A fitted model's guesses for materials that may not exist (not calculations):

SrB2S4 (space group P21/c), S vacancy; ML-r2SCAN with HSE06 band edges (remark: further charges may be stable); transition level above valence band (0/-1): 2.5 eV
BaPd (space group #63); ML-PBEsol; formation energy: -0.5 eV/atom
BaSe4SnSr2 (space group #10); ML-r2SCAN and r2SCAN+rVV10; static dielectric constant: 32
BaSr6Mg2Ag7Au5 (space group C2/m); ML-r²SCAN; shear modulus: 17 GPa
Sc2S3(001) [Fddd] on Zr(0001) [P6_3/mmc]; ML-r2SCAN+rVV10 (remark: this method failed a lab check); work of separation: 2.2 J/m²
Ca2MoO6Ta (space group #12); ML-HSE06; electronic permittivity: 4.9
Zn (space group I4/mmm), dilute Ti solute; ML-r²SCAN; heat of solution from its element: -0.4 eV
LaRh2(110) [Fd-3m] on ZrSe2(0001) [P-3m1]; ML-r2SCAN+rVV10 (remark: this method failed a lab check); work of separation: 1.5 J/m²
Ba9Ga4Ge6Sb2 (space group #59), neutral missing Ge atom, Ge-rich; ML-r²SCAN; formation energy: 1.7 eV
Fe3O13P3Sr (space group #11); ML-r²SCAN; mean linear thermal expansion at 300 K: 7 ppm/K
4H-SiC(0001)/PdCu interface; ML-r²SCAN; interface energy: 0.9 J/m²
Co(0001) on Li-terminated LiAlO2(101); ML-r2SCAN+rVV10 with HSE06 band edges; electron barrier: 2.6 eV
Zn(0001) on Pd-ended PdCoO2(0001) (delafossite structure); ML-r2SCAN+rVV10 (remark: this method failed a lab check); work of separation: 3.7 J/m²
BaF18Sr2Te3 (space group #164); ML-r2SCAN+rVV10; hole mass: 4 m_e
FeP3 (space group #2), temperature: 300; ML-r²SCAN; mean lattice thermal conductivity with one isotope of each element at 300 K by the Boltzmann equation in r2SCAN: 48 W/(m K)
LaNi4Zn8 (space group #139), Ni_Zn + Zn_Ni antisite pair, charge: 0; ML-r²SCAN; energy to exchange two nearby atoms: 0.2 eV
Ag5InMg4 (space group #123), (111) slab; ML-LDA; surface energy: 1.1 J/m2
NbOsTe4 (space group #31); ML-r2SCAN+rVV10; bulk modulus: 40 GPa
CaN4WZn2 (space group #31), (010) slab; ML-r²SCAN; ionization potential: 4.9 eV
zirconium yttrium oxynitride glass (Y/(Zr+Y) = 0.26, N/(N+O) = 0.36); ML-r2SCAN with HSE06's shift (remark: a learned potential made the glass; this method failed a lab check); predicted Tauc gap: 3.3 eV
silicon aluminum boron zirconium oxynitride glass (Al/(Si+Al+B+Zr) = 0.28, B/(Si+Al+B+Zr) = 0.11, Zr/(Si+Al+B+Zr) = 0.06, N/(N+O) = 0.16); ML-r2SCAN+rVV10 (remark: a learned potential made the glass); formation energy: -2.7 eV/atom
Sr3CaO4 (space group Pmn21); ML-r²SCAN; hole mass: 2.3 m_e
Si0.4375Ge0.5625/ZnS0.875Te0.125 on GaAs(001); ML-HSE06 + SOC (remark: this method failed a lab check); electron barrier from the first layer into the second: 0.2 eV
As0.23Sb0.48Se0.29 glass; an ML model of a learned potential; density: 5.5 g/cm³
Ni3PdSi4V2 (space group #115); ML-r²SCAN; shear modulus: 78 GPa
O6PbPuSc (space group #163); ML-HSE06; predicted band gap: 2.4 eV
C6H6S6 (space group #14), at 300 K; ML-r²SCAN; isotopically pure lattice thermal conductivity: 2.2 W/(m K)
PtSe (space group #131), native Se interstitial, in the growth that favours it most; ML-r2SCAN with HSE06 band edges (remark: further charges may be stable); formation energy with Fermi level in mid gap: 3.1 eV
CdSe(0001)/Ni3B interface; ML-r²SCAN; interface energy: 1.3 J/m²
BaO4Pb3 (space group #190), (10-10) slab, from the bulk band edges; ML-r²SCAN; ionization potential: 4.9 eV
Ni7Rh3 (space group #129); ML-r²SCAN; bulk modulus: 225 GPa
LuNiSb(110) [F-43m] on PbBi2S4(001) [Pnma]; ML-r2SCAN+rVV10 (remark: this method failed a lab check); work of separation: 1.5 J/m²